Estimates, from a fitted model

# ML-estimated index of refraction; ML-estimated coefficient of thermal expansion [10⁻⁶ K⁻¹]
Ho$_2$Al$_2$GeW$_3$O$_{17}$, 2.10, 5.8
Sb$_{0.49}$Ta$_{0.51}$BiO$_4$, 2.35, 6.4
F$_2$, 1.41, 44
VTb$_3$O$_7$, 2.13, 9
sodium nickel phosphate (NaNiPO$_4$), 1.65, 14
Cu1 Ho2 O4 [#139], 2.33, 12
NaPrW$_2$O$_8$, 2.02, 11
gallane (GaH$_3$), 1.76, 27